Estimated by a model fitted to DFT

1. hexagonal BaAg5(10-10) covered by tetragonal Hf3Si2(100): ML-predicted r²SCAN+rVV10 work of separation 2.63 J/m²
2. tetragonal MgH2(100) covered by bcc W(110): ML-predicted r²SCAN+rVV10 (remark: this method failed a lab check: work of separation) work of separation 2.42 J/m²